Rough figures, taken from calculations and perturbed at random

With approximate HSE06, we obtain for interstitial Al atoms [+3] in HfO2 (polar orthorhombic) (remark: 1 of the search's elastic bands or relaxations gave no result, which could hide a lower path) an energy barrier for diffusion (excluding formation) (along [0 0 1]) of 2.19 eV.
Calculations on a complex of W replacing a Hf atom and an O_i interstitial in Hf0.5Zr0.5O2 in hafnia's polar orthorhombic form, with Hf and Zr in alternate (001) planes with approximate HSE06 yield a binding energy of the pair in charge state +2 of 0 eV.
With approximate HSE06, we obtain for an empty O lattice site as a nearest neighbour of N occupying one O site in monoclinic Ga2O3 a binding energy at E_F = the host's own trapped hole's level of -2.79 eV.